At the ML-r2SCAN level, Cu3IrLi3 in P63/m shows a shear modulus of 29.0 GPa.
At the ML-r2SCAN level, Ag8Ga3In15O9 in Cmcm shows a shear modulus of 26.2 GPa.
At the ML-r2SCAN level, Ba2PbS3 in P-3m1 shows a shear modulus of 24.6 GPa.
According to ML-r2SCAN+U, Rb6Sr3U6N14O7 in I4/mmm has a shear modulus of 38.2 GPa.
At the ML-r2SCAN+U level, VCo2AlO6 in P1 shows a shear modulus of 78 GPa.
At the ML-r2SCAN level, MgISb4 in F222 shows a shear modulus of 8.1 GPa.
At the ML-r2SCAN level, ZrPdO4 in C2/m shows a shear modulus of 45.7 GPa.
According to ML-r2SCAN, CrYbLiF6 in Cmm2 has a shear modulus of 36.6 GPa.
At the ML-r2SCAN+U level, AlMo2B3O9 in C2/c shows a shear modulus of 98 GPa.
According to ML-r2SCAN+rVV10, Sn2LuGe in P4/mmm has a shear modulus of 19.0 GPa.
At the ML-r2SCAN level, PbCoTiLiO6 in P-1 shows a shear modulus of 63 GPa.
At the ML-r2SCAN+U level, Y2Ba2O7 in Cmcm shows a shear modulus of 47.3 GPa.
At the ML-r2SCAN level, Ho4Si3H4Br4F10 in P-1 shows a shear modulus of 11.0 GPa.
At the ML-r2SCAN level, AlAuZr in P63mc shows a shear modulus of 74 GPa.
According to ML-r2SCAN+rVV10, Pt5AsTe4 in I4/mmm has a shear modulus of 24.5 GPa.
According to ML-r2SCAN, Cd3Ba4Li2As6 in Cmcm has a shear modulus of 30.4 GPa.